compound, system, functional, remark, result
face-centered cubic aluminium, isolated Ni impurity, ML-r2SCAN meta-GGA, -, ΔH_sol (elemental solute reference) -0.92 eV
"ZrO2 with a Ti3Ta metal gate, with 4.5 interfacial O atoms per nm²", -, ML-r2SCAN meta-GGA, a learned potential made the glass; this method failed a lab check, effective work function of the metal on the dielectric 3.69 eV